# Surrogate-model predictions for possibly hypothetical materials (not first-principles results)

BaSiTeO6 (P-31c) (at 300 K) was studied in ML-r²SCAN, where its percent of heat-carrying phonon scattering due to four-phonon processes equals 4.4. Within ML-r²SCAN+U, RbV(SO4)2 (C2/m) (at 300 K) is found to have a percent of heat-carrying phonon scattering due to four-phonon processes of 29. Within ML-r²SCAN+U, tetragonal AlMnMgO4 (No. 91) (at 300 K) is found to have a percent of heat-carrying phonon scattering due to four-phonon processes of 2.3. Within ML-r²SCAN+rVV10, monoclinic BiTlOBr4 (No. 5) (at 300 K) is found to have a percent of heat-carrying phonon scattering due to four-phonon processes of 18. Within ML-r²SCAN+rVV10, monoclinic NiSe2C2N2 (No. 12) (at 300 K) is found to have a percent of heat-carrying phonon scattering due to four-phonon processes of 17. Within ML-r²SCAN, monoclinic Mn2ErNd2Na3SiS12 (No. 15) (at 300 K) is found to have a percent of heat-carrying phonon scattering due to four-phonon processes of 11. Within ML-r²SCAN+rVV10, CsRaAsS3 (P21/c) (at 300 K) is found to have a percent of heat-carrying phonon scattering due to four-phonon processes of 16. Within ML-r²SCAN, tetragonal BeCu2SiSe4 (No. 121) (at 300 K) is found to have a percent of heat-carrying phonon scattering due to four-phonon processes of 13. Within ML-r²SCAN+U, P4Mn2O9 (P-3c1) (at 300 K) is found to have a percent of heat-carrying phonon scattering due to four-phonon processes of 18. Within ML-r²SCAN+rVV10, orthorhombic CdNa2Te2 (No. 72) (at 300 K) is found to have a percent of heat-carrying phonon scattering due to four-phonon processes of 17. rhombohedral NbAl31O48 (No. 146) (at 300 K) was studied in ML-r²SCAN+U, where its percent of heat-carrying phonon scattering due to four-phonon processes equals 2.3. Mg2Pd3O8 (C2/m) (at 300 K) was studied in ML-r²SCAN, where its percent of heat-carrying phonon scattering due to four-phonon processes equals 3.6. Within ML-r²SCAN+U, trigonal InCrTeO6 (No. 163) (at 300 K) is found to have a percent of heat-carrying phonon scattering due to four-phonon processes of 2.9. Within ML-r²SCAN, tetragonal ordered BeTe0.5S0.5 (No. 115) (at 300 K) is found to have a percent of heat-carrying phonon scattering due to four-phonon processes of 4.7. rhombohedral Fe-I boracite (Fe3B7O13I) (at 300 K) was studied in ML-r²SCAN+U, where its percent of heat-carrying phonon scattering due to four-phonon processes equals 4.5. Within ML-r²SCAN+rVV10, rhombohedral Ag2Sb5OF27 (No. 160) (at 300 K) is found to have a percent of heat-carrying phonon scattering due to four-phonon processes of 28. Within ML-r²SCAN, monoclinic InCdZnLi4KTe6 (No. 15) (at 300 K) is found to have a percent of heat-carrying phonon scattering due to four-phonon processes of 21. Within ML-r²SCAN, orthorhombic PdFe2F6 (No. 64) (at 300 K) is found to have a percent of heat-carrying phonon scattering due to four-phonon processes of 10. Within ML-r²SCAN, monoclinic CdLiCsO2 (No. 12) (at 300 K) is found to have a percent of heat-carrying phonon scattering due to four-phonon processes of 13. Ba3Ca3Mg2CuTe3O18 (P-1) (at 300 K) was studied in ML-r²SCAN, where its percent of heat-carrying phonon scattering due to four-phonon processes equals 9. hexagonal InGeAsS (No. 186) (at 300 K) was studied in ML-r²SCAN, where its percent of heat-carrying phonon scattering due to four-phonon processes equals 11. Within ML-r²SCAN, trigonal IrTiSrO6 (No. 149) (at 300 K) is found to have a percent of heat-carrying phonon scattering due to four-phonon processes of 8. Li2BeGeSe4 (C2/c) (at 300 K) was studied in ML-r²SCAN, where its percent of heat-carrying phonon scattering due to four-phonon processes equals 12. Within ML-r²SCAN, monoclinic BaCaSi2O6 (No. 15) (at 300 K) is found to have a percent of heat-carrying phonon scattering due to four-phonon processes of 11.